Surrogate-model predictions for known or invented materials.

ML-HSE06+SOC gives Si0.625Ge0.34375Sn0.03125/Si0.78125Ge0.21875 on Si0.75Ge0.25(110) (remark: this method failed a lab check) a valence band offset of Si0.625Ge0.34375Sn0.03125 with respect to Si0.78125Ge0.21875 of 0.24 eV.

ML-HSE06+SOC gives the GaSb/InxAl1−xAs (x = 0.0625) heterojunction on a (001) GaSb substrate (remark: this method failed a lab check) a valence band offset of GaSb with respect to In0.0625Al0.9375As of 0.80 eV.

ML-HSE06+SOC gives InP/InAs0.875Sb0.125 on InP(001) (remark: this method failed a lab check) a valence band offset of InP with respect to InAs0.875Sb0.125 of -0.77 eV.

ML-HSE06+SOC gives the In0.8125Ga0.1875As0.8125Sb0.1875/InxAl1−xAs (x = 0.75) heterojunction on a (110) GaSb substrate (remark: this method failed a lab check) a valence band offset of In0.8125Ga0.1875As0.8125Sb0.1875 with respect to In0.75Al0.25As of 0.24 eV.